At the ML-r2SCAN level, the Hg₂IrTi₂ (101) surface [I4/mmm, no. 139] shows a work function φ of 4.02 eV.